Properties predicted by machine learning for possibly hypothetical materials (not calculations)

Compound	Theory	Mass density ρm [g/cm^3]
amorphous Si57Mg20Al19Ta4 oxide	an ML model of a learned potential	2.69